Estimates for ideal, clean interfaces

| formula | functional | remark | result |
|---|---|---|---|
| Pm-3m Ni3Si(100) on P4/nmm BiOF(001) | estimated r²SCAN+rVV10 | this method failed a lab check: work of separation | ideal work of separation (W_sep) 1.06 J m-2 |
| Pt(111) on SrMoO4(112) (scheelite structure) | estimated r²SCAN+rVV10 | this method failed a lab check: a work of adhesion's change between two substrates | separation work 0.76 J m-2 |
| P42/mnm MoO2(001) on I4/mmm K2UO4(001) | estimated r²SCAN+rVV10 | this method failed a lab check: work of separation | ideal work of separation (W_sep) 0.76 J m-2 |
| Fd-3m YPt2(110) on a P4/mmm CoPt(101) substrate | estimated r²SCAN+rVV10 | - | ideal work of separation (W_sep) 3.2 J m-2 |
| Pm-3n W(110) on a Fd-3m ScNi2(110) substrate | estimated r²SCAN+rVV10 | - | ideal work of separation (W_sep) 6.02 J m-2 |
| Ce(001) on top of CaF2(111) (fluorite structure) | estimated r²SCAN+rVV10 | this method failed a lab check: a work of adhesion's change between two substrates | separation work 0.69 J m-2 |
| Pm-3m NbO(100) on a P6/mmm YSi2(10-11) substrate | estimated r²SCAN+rVV10 | - | ideal work of separation (W_sep) 2.39 J m-2 |
| K(110) on top of TaSi2(10−11) (C40 structure) | estimated r²SCAN+rVV10 | this method has passed no lab check, and failed one on pairs that react | separation work 1.02 J m-2 |
| Pnma CaMnO3(010) on a Fm-3m Rb2TeCl6(100) substrate | estimated r²SCAN+rVV10 | - | ideal work of separation (W_sep) 0.49 J m-2 |
| P6_3/mmc Zr(0001) on an I4_1/a BaMoO4(001) substrate | estimated r²SCAN+rVV10 | this method failed a lab check: work of separation | ideal work of separation (W_sep) 2.49 J m-2 |
| P6_3/mmc Zn(0001) on an I4/mcm TlInSe2(100) substrate | estimated r²SCAN+rVV10 | this method failed a lab check: work of separation | ideal work of separation (W_sep) 0.36 J m-2 |
| Pnma Ni2Ge(100) on a P6_3/mmc Tc(0001) substrate | estimated r²SCAN+rVV10 | - | ideal work of separation (W_sep) 3.71 J m-2 |
| Ca(001) on top of HfC(001) (rock salt structure) | estimated r²SCAN+rVV10 | this method has passed no lab check, and failed one on pairs that react | separation work 1.58 J m-2 |
| P6_3/mcm Zr5Ge3(10-10) on a Fd-3m Si(110) substrate | estimated r²SCAN+rVV10 | this method failed a lab check: work of separation | ideal work of separation (W_sep) 3.51 J m-2 |
| I4/m Ti4O5(001) on a P6/mmm ScB2(10-11) substrate | estimated r²SCAN+rVV10 | - | ideal work of separation (W_sep) 2.76 J m-2 |
| Fm-3m HfB12(110) on a F-43m InP(110) substrate | estimated r²SCAN+rVV10 | this method failed a lab check: work of separation | ideal work of separation (W_sep) 2.23 J m-2 |